Estimates, from a fitted model

O7Ti2Er1.7Yb0.3 (room temperature) — ML-estimated band gap: 3.22 electron-volts